Estimated by a model fitted to DFT

* RuAl$_{2}$ (001)/Na$_{2}$Se (111): ML-r²SCAN+rVV10 work of separation W$_{sep}$ 0.54 J/m²
* TaO$_{2}$ (110)/HfSi$_{2}$ (001): ML-r²SCAN+rVV10 work of separation W$_{sep}$ 1.74 J/m²